ML-r2SCAN gives SiAlON glass (22 at.% Si, 19.5 at.% Al, 29.3 at.% O and 29.3 at.% N) (remark: a learned potential made the glass) a static relative permittivity ε_r of 8.2. an ML model of a learned potential gives amorphous Al65Y30Si5 oxide a specific mass of 3.67 g/cc. ML-r2SCAN gives HfCO4 in I41/amd an ε(0) of 11.7. ML-r2SCAN with HSE06 band edges predicts that Nb on α-Ga2O3(11-20) (remark: this method failed a lab check) has a Schottky barrier to the conduction band of 0.37 eV.